README: all listed values are machine-learned estimates of what the stated method would give and should not be cited as calculations or measurements. Some random noise has been added.

The short answer is that the ML-estimated DFT-r2SCAN relaxed separation work for tin(100)/rhombohedral MoB2-type molybdenum diboride (10-14) with 3.2 atoms/nm² of hydrogen between film and substrate (remark: not checked against measurements) is 1.0 J/m².
Question: For an interface between V3Pd (relaxed from COD 1523039) and silicon(111) containing a single niobium interstitial (remark: an idealized interface), what is the bulk-to-interface segregation energy in ML-estimated DFT-r2SCAN? Answer: -3.3 eV.
The value we adopt for the ML-estimated DFT-HSE06 E$_{b}$ (energy released on pairing) for neutral pair from neutral constituents of Cd on Ge's site next to Zn on Ge's site in diamond-cubic Ge (Fd-3m) is about 0.9 eV.
Using ML-estimated DFT-HSE06, we find that the overall cluster binding energy (all species neutral, positive when more stable than the fully separated parts) for a vacancy decorated with two C and two P on adjacent substitutional sites in diamond cubic Si (Fd-3m) is about 4.6 eV.
The ML-estimated DFT-HSE06 result for the Eb (energy released on pairing) for neutral pair from neutral constituents of interstitial Cr next to interstitial Mo in diamond-cubic Ge (Fd-3m) is 2.06 eV.
Estimated pair binding energy for neutral defects (positive if bound) for a Fe–Ni defect pair (Feᵢ–Niᵢ) in Ge (ML-estimated DFT-HSE06): 1.1 eV.
